These calculated values have been blurred a little, so none is exact

low quartz (silicon dioxide), complex formed by the oxygen vacancy and a tin-for-silicon substitution by approximate HSE (remark: Sn_Si–v_O(+2) may not be converged) -> (2+/0) thermodynamic transition level below the conduction band edge 5.81 eV
CaF2 in Fm-3m, La on Ca's site next to a vacancy of F by approximate HSE -> (0/-) thermodynamic transition level below the conduction band edge 0.59 eV
c-silicon, complex formed by a hydrogen interstitial defect and silver at a substitutional site by approximate HSE -> (0/-) thermodynamic transition level below the conduction band edge 0.15 eV
β-Si3N4 in P63/m, C on Si's site next to Ge on Si's site by approximate HSE -> (0/-) thermodynamic transition level below the conduction band edge 2 eV